# Output of a DFT surrogate for materials that may not exist

Crystal  Functional  Result
NbTe2 contact on InGaP2(110)  ML-r²SCAN  interface energy 0.74 J/m²
Nb(110) coating on lithium niobate-type LiNbO3(11−20)  ML-r²SCAN+rVV10 with HSE06 band edges  n-type Schottky barrier 0.76 eV